Estimates for ideal, clean interfaces

crystal	theory	separation work [J/m²]
Cd(0001) grown on LaRh(010)	ML-predicted r2SCAN+rVV10	1.5
ZrMo$_{2}$(100) grown on PtAl(100)	ML-predicted r2SCAN+rVV10	3.43